Ir(001)/PbO(001) (litharge type) by ML-r²SCAN+rVV10 with HSE06 band edges → electron barrier 0.89 eV
Zr(0001) on HfGeO4(001) (scheelite structure) by ML-r²SCAN+rVV10 with HSE06 band edges → electron barrier 1.67 eV
TiN(001)/BP(110) (zinc blende type) by ML-r²SCAN+rVV10 with HSE06 band edges → electron barrier 1.16 eV
Cu(111) on Sr-ended SrHfO3(010) (orthorhombic perovskite structure) by ML-r²SCAN+rVV10 with HSE06 band edges → electron barrier 2.67 eV